Estimates, from a fitted model

Among its properties, LiBr0.05Cl0.95 has an ML-estimated highest Raman-active frequency of 235 cm⁻¹.
Among its properties, Nb3BiO9 has an ML-estimated highest Raman-active frequency of 907 cm⁻¹.
Among its properties, ErNiP has an ML-estimated highest Raman-active frequency of 312 cm⁻¹.
Among its properties, FeTe5AsH6Br (Pc) has an ML-estimated highest Raman-active frequency of 1169 cm⁻¹.
Among its properties, H3AsO4 has an ML-estimated highest Raman-active frequency of 2876 cm⁻¹.
Among its properties, Mg2PdC2 (P-3m1, #164) has an ML-estimated highest Raman-active frequency of 1340 cm⁻¹.
Among its properties, NdAl3Au4O12 has an ML-estimated highest Raman-active frequency of 809 cm⁻¹.
Among its properties, ClGe2O9TbZr2 has an ML-estimated highest Raman-active frequency of 871 cm⁻¹.